Properties predicted by machine learning for known or invented materials.

Task: estimate the ML-r2SCAN result for ThInCu3Te5 (space group P-3m1).
Answer: atomisation energy per atom 3.67 eV/atom

Task: estimate the ML-r2SCAN result for PdTl₉Al₂Ca₃ (space group Pnma).
Answer: atomisation energy per atom 2.65 eV/atom

Q: What does ML-r2SCAN+rVV10 give for CaSb₂O₄ (space group P4₂/mbc)?
A: The atomisation energy per atom is 4.78 eV/atom.

Task: estimate the ML-r2SCAN result for ZrSiSb (space group P4/nmm).
Answer: atomisation energy per atom 4.96 eV/atom

Q: What does ML-r2SCAN give for ThNaKF₆ (space group P3̄)?
A: The atomisation energy per atom is 5.31 eV/atom.

Q: What does ML-r2SCAN give for calcium arsenide (space group P3̄m1)?
A: The atomisation energy per atom is 3.72 eV/atom.

Q: What does ML-r2SCAN+rVV10 give for ZnAgBSe₃ (space group Pc)?
A: The atomisation energy per atom is 3.53 eV/atom.

Q: What does ML-r2SCAN+rVV10 give for C24H26N2O14Ga2 (space group P-1)?
A: The atomisation energy per atom is 5.01 eV/atom.

Q: What does ML-r2SCAN give for ZnDyTiN3 (space group Pca21)?
A: The atomisation energy per atom is 5.50 eV/atom.

Q: What does ML-r2SCAN+rVV10 give for TiKCsI₂Br₄ (space group P1̄)?
A: The atomisation energy per atom is 3.25 eV/atom.

Q: What does ML-r2SCAN give for Pd₇Ca₃C₂ (space group C2/m)?
A: The atomisation energy per atom is 4.61 eV/atom.

Q: What does ML-r2SCAN give for Sr2Pt4AuZn3 (space group P-4m2)?
A: The atomisation energy per atom is 4.10 eV/atom.

Q: What does ML-r2SCAN give for CdMg₂S₃ (space group Cc)?
A: The atomisation energy per atom is 3.59 eV/atom.

Q: What does ML-r2SCAN give for Zn₃W₄Y₂C₃ (space group C2/c)?
A: The atomisation energy per atom is 5.93 eV/atom.

Q: What does ML-r2SCAN give for CuV₂SO₃F₄ (space group P1)?
A: The atomisation energy per atom is 4.84 eV/atom.

Task: estimate the ML-r2SCAN result for Pt₃AuPd₄Ca₂ (space group P4̄m2).
Answer: atomisation energy per atom 4.59 eV/atom

Task: estimate the ML-r2SCAN result for AuZr₃ (space group Pm3̄n).
Answer: atomisation energy per atom 5.60 eV/atom

Q: What does ML-r2SCAN give for In₃YN₄ (space group Pnma)?
A: The atomisation energy per atom is 4.28 eV/atom.

Q: What does ML-r2SCAN give for CrLi₄Na₃AtO₁₀ (space group C2/m)?
A: The atomisation energy per atom is 3.80 eV/atom.

Q: What does ML-r2SCAN give for Hf₃CdN (space group Pm3̄m)?
A: The atomisation energy per atom is 5.75 eV/atom.

Task: estimate the ML-r2SCAN+rVV10 result for scandium antimonide (space group P6₃/mmc).
Answer: atomisation energy per atom 4.65 eV/atom

Q: What does ML-r2SCAN give for SnZn₂Mg₂ (space group Cmmm)?
A: The atomisation energy per atom is 1.98 eV/atom.

Task: estimate the ML-r2SCAN result for LaCoNiP2 (space group I-4m2).
Answer: atomisation energy per atom 5.07 eV/atom

Task: estimate the ML-r2SCAN result for ZnCu₆Si (space group P6̄m2).
Answer: atomisation energy per atom 3.73 eV/atom

Task: estimate the ML-r2SCAN result for CaBe₂GeRh₅ (space group I4mm).
Answer: atomisation energy per atom 5.03 eV/atom

Task: estimate the ML-r2SCAN+rVV10 result for WHf₄C₃ (space group R3̄m).
Answer: atomisation energy per atom 7.95 eV/atom

Q: What does ML-r2SCAN give for HfBe₂Al₄As₂Pd₁₃ (space group P1)?
A: The atomisation energy per atom is 4.65 eV/atom.

Q: What does ML-r2SCAN+rVV10 give for Ru13H15NO5 (space group P-1)?
A: The atomisation energy per atom is 4.44 eV/atom.

Task: estimate the ML-r2SCAN result for Mg₁₂Sr (space group I4/mmm).
Answer: atomisation energy per atom 1.76 eV/atom

Q: What does ML-r2SCAN give for Mo4TcSnB2 (space group I4/mcm)?
A: The atomisation energy per atom is 5.70 eV/atom.

Task: estimate the ML-r2SCAN result for Eu3ZnO4 (space group Pmn21).
Answer: atomisation energy per atom 5.12 eV/atom

Task: estimate the ML-r2SCAN result for Au₃PtSn₂ (space group I4/m).
Answer: atomisation energy per atom 3.89 eV/atom